Surrogate-model predictions

hexagonal NbB2(10-11) on monoclinic Te2O5(10-1) / ML-r²SCAN+rVV10 (remark: this method failed a lab check: work of separation) / work of separation: 2.98 J/m²
cubic TbMg(110) on monoclinic LaTaO4(100) / ML-r²SCAN+rVV10 (remark: this method failed a lab check: work of separation) / work of separation: 1.42 J/m²
P6/mmm YCo5(10-10) on P4mm BaTiO3(100) / ML-r²SCAN+rVV10 (remark: this method failed a lab check: work of separation) / work of separation: 2.4 J/m²
orthorhombic ZrSi2(010) on tetragonal ZnIn2Se4(100) / ML-r²SCAN+rVV10 (remark: this method failed a lab check: work of separation) / work of separation: 1.51 J/m²
orthorhombic TaNi3(001) on orthorhombic YSi(001) / ML-r²SCAN+rVV10 / work of separation: 3.31 J/m²
W(110) (Im-3m) on hexagonal Ni3N(0001) / ML-r²SCAN+rVV10 / work of separation: 5.64 J/m²
tetragonal TiAl(110) on hexagonal Cd(0001) / ML-r²SCAN+rVV10 / work of separation: 1.79 J/m²
Fm-3m NaBr(100) on Fm-3m CdO(100) / ML-r²SCAN+rVV10 / work of separation: 0.39 J/m²
cubic ZrN(100) on tetragonal Ba3SiO5(001) / ML-r²SCAN+rVV10 (remark: this method failed a lab check: work of separation) / work of separation: 1.15 J/m²
cubic Mo3Si(100) on tetragonal CoPt(100) / ML-r²SCAN+rVV10 / work of separation: 4.52 J/m²
rhombohedral Sb(0001) on orthorhombic Y4C5(110) / ML-r²SCAN+rVV10 / work of separation: 1.02 J/m²
tetragonal MoSi2(001) on cubic NiAl(110) / ML-r²SCAN+rVV10 / work of separation: 2.94 J/m²
Fm-3m SnTe(111) on P-3c1 Mg4Ta2O9(0001) / ML-r²SCAN+rVV10 / work of separation: 0.41 J/m²
Zr(0001) on top of Si-terminated W5Si3(110) (W5Si3 type) / ML-r²SCAN+rVV10 (remark: this method has passed no lab check, and failed one on pairs that react) / work of separation: 3.7 J/m²
cubic PaN(100) on orthorhombic Zr2Se(110) / ML-r²SCAN+rVV10 / work of separation: 2.69 J/m²
tetragonal Sr3Ti2O7(001) on trigonal ZrSe2(0001) / ML-r²SCAN+rVV10 / work of separation: 0.45 J/m²
hexagonal ZrTe(10-10) on monoclinic Pt5Se4(001) / ML-r²SCAN+rVV10 / work of separation: 0.69 J/m²
tetragonal Nb4N5(100) on tetragonal Th2N2Te(101) / ML-r²SCAN+rVV10 (remark: this method failed a lab check: work of separation) / work of separation: 2.05 J/m²
cubic Cu3TaTe4(110) on cubic ZnSe(110) / ML-r²SCAN+rVV10 / work of separation: 0.62 J/m²
orthorhombic Zr2Se(110) on cubic Ac(111) / ML-r²SCAN+rVV10 / work of separation: 1.95 J/m²
Pm-3m HfRu(110) on I-42m Cu2HgGeS4(001) / ML-r²SCAN+rVV10 (remark: this method failed a lab check: work of separation) / work of separation: 2.59 J/m²
I4122 CdAs2(100) on P21 Te2O5(100) / ML-r²SCAN+rVV10 / work of separation: 1.83 J/m²
cubic RuAl(110) on cubic MgAl2O4(110) / ML-r²SCAN+rVV10 (remark: this method failed a lab check: work of separation) / work of separation: 1.44 J/m²
hexagonal BN(0001) on trigonal CaI2(0001) / ML-r²SCAN+rVV10 / work of separation: 0.2 J/m²
cubic Nb3Pt(111) on hexagonal Tl(0001) / ML-r²SCAN+rVV10 / work of separation: 2.09 J/m²
orthorhombic MoGe2(100) on cubic Ca3PN(100) / ML-r²SCAN+rVV10 (remark: this method failed a lab check: work of separation) / work of separation: 1.87 J/m²
cubic Y2C3(110) on rhombohedral Ni3S2(01-12) / ML-r²SCAN+rVV10 / work of separation: 2.69 J/m²
CuZn(110) on top of Ta2O5(111) (B-type pentoxide type) / ML-r²SCAN+rVV10 (remark: this method failed a lab check: a work of adhesion's change between two substrates) / work of separation: 0.66 J/m²
cubic Cu(100) on tetragonal BaSe3(100) / ML-r²SCAN+rVV10 (remark: this method failed a lab check: work of separation) / work of separation: 1.88 J/m²
rhombohedral Sb2TeSe2(0001) on rhombohedral KPrO2(0001) / ML-r²SCAN+rVV10 / work of separation: 0.36 J/m²
cubic HoRh(111) on cubic NiO(100) / ML-r²SCAN+rVV10 (remark: this method failed a lab check: work of separation) / work of separation: 1.86 J/m²
cubic CoGa(111) on cubic Ni(110) / ML-r²SCAN+rVV10 / work of separation: 4.67 J/m²